ML estimates for materials that may not exist (not simulated directly).

Within ML-r2SCAN, Hf5CaO11 (space group Cmcm, No. 63) is found to have a static relative permittivity of 17.2. amorphous Al0.55Si0.39La0.06O0.74N0.63 was studied in ML-r²SCAN+rVV10 (remark: a learned potential made the glass), where its ρ equals 3.30 g/cm3. Within ML-r²SCAN with HSE06 band edges, S on N's site in Mg2NbN3 (space group C2/c) (in the growth that favours it most) (remark: further charges may be stable) is found to have a defect formation energy at mid-gap of 1.88 eV. Within ML-r²SCAN+rVV10, a stack of two GeCl2 monolayers (remark: this method failed a lab check) is found to have a work of separation W_sep of 0.208 J/m^2. the ordered Na0.125Li1.875O (110) surface (space group F-43m, No. 216) was studied in ML-r2SCAN, where its surface energy σ equals 0.83 J/m^2. Al in dilute solid solution in face-centered cubic magnesium was studied in ML-r2SCAN, where its enthalpy of solution from the pure element equals -0.05 eV. NaCoTe2O6 (space group R3, No. 146) was studied in ML-HSE06+D3, where its predicted energy gap equals 3.59 eV. Within ML-r²SCAN+D4, bismuth tungstate (Bi2WO6) (space group C2, No. 5) is found to have a predicted energy gap of 2.68 eV. The (312) surface of Ta8MnNi3 (space group P4/mmm) was studied in ML-r2SCAN, where its E_ads(F) from r2SCAN equals -2.37 eV. Within ML-r²SCAN+rVV10, monoclinic CuAl(001) on top of hexagonal ZnO(0001)A, coincidence cell 2 (remark: this method failed a lab check) is found to have a W_sep of 2.92 J/m^2. ordered Hf0.5Zr0.5As2O6 (space group P-1, No. 2) was studied in ML-r2SCAN, where its effective mass (holes) equals 3.05 m_0. Within ML-r²SCAN+rVV10 with HSE06 band edges, the PdBi2/1L MoSSe (S side down) junction (remark: this method failed a lab check) is found to have a ΦBn of 0.19 eV. HfTi9Fe4Ge10 (space group Cm) was studied in ML-r2SCAN, where its G equals 80 GPa. Within ML-r²SCAN with HSE06's shift, amorphous TeO2-TiO2-WO3 (molar ratio 47:30:23) (remark: a learned potential made the glass; this method failed a lab check) is found to have a predicted E_Tauc of 3.65 eV. Within an ML model of a dielectric-dependent hybrid+SOC, the junction between BaHf0.5Ti0.5O3 and KNbO3 grown on PbTiO3(001) (remark: this method failed a lab check) is found to have a conduction band discontinuity ΔEc (positive if higher in KNbO3) of -1.31 eV. the ZrAs/InP(110) interface was studied in ML-r2SCAN, where its specific interfacial energy equals 0.55 J/m^2.